Estimates, from a fitted model

# ML-estimated conduction-band effective mass [m_e]; ML-estimated electronic dielectric constant; ML-estimated atomic volume [Å³ per atom]; ML-estimated bulk modulus B [GPa]
Ba3 O9 Ru2 Sn1 is 8.9 6.8 13.9 135
Ge1 H6 Na2 O6 is 0.52 2.35 9.7 33.4
Se0.1Sn0.9824Te0.9 is 0.094 42.9 31 38.8
SbGeBr is 0.335 8.7 31 23.3
Cd1 Fe2 Se4 is 1.95 9.0 23 35.7
Co9 K2 Mo6 S19 is 5.3 12.8 17.5 58
Mg1 O6 Rb1 Sc3 is 2.14 3.53 13.2 117
Ag0.94Cu0.06Br is 0.280 4.54 25 37.0
C10H16NiO14 is 11.6 2.42 9.3 16.9
Pb0.95Eu0.05Te is 0.065 29.8 33 40.9
Eu1 O4 Rh1 Zn1 is 7.7 5.6 12.2 164
As1 Cs1 Zn1 is 0.126 8.0 31 31.7
TlO [I4/mcm] is 0.52 7.3 17.6 59
Bi1 Br1 I12 Sn3 Te1 is 1.06 6.0 43 12.0
Zn0.75Ni0.25O is 0.287 4.41 10.0 170
Ge1 Pd1 Se3 is 0.325 9.2 24 26.1